Estimates, from a fitted model

compound | ML-estimated forbidden gap [electron volts]
Mg0.6Sn0.4O (Fm-3m, cubic) = 2.76
Rb2Te0.09Se0.91I6 = 1.31
ZrCs2HF7 = 8.34
Cs2Se8Ni = 1.18
Bi2S0.1O2.9 = 2.85
Al4TmAgS8 = 2.97
Zn0.95Mn0.05SnSb2 = 0.37
InYSr2Te5 = 1.42
Cs3Nb2InSe11 (Cc) = 1.49
Sc2Te4O11 (C2/c, monoclinic) = 3.81
Al0.17Sb1.83Se0.06 = 0.43
NiCuO2 = 1.72
Ge0.79Sn0.21O2 = 4.27
DyTl9Te3S3 = 0.67
Pb2MoTm2K2S9 = 1.74
RbGdS2O8 = 6.60